Surrogate-model predictions

| crystal | space group | system | functional | result |
|---|---|---|---|---|
| 2H-AlN | - | Ca at an Al site paired with Sn at an Al site | ML-HSE06 | binding energy of the +1 complex 0.16 eV |
| wurtzite GaN | P63mc | interstitial C next to interstitial Li | ML-predicted HSE06 | binding energy associated with C_i(-1) + Li_i(+1) + e⁻ → C_i–Li_i(-1) 1.34 eV |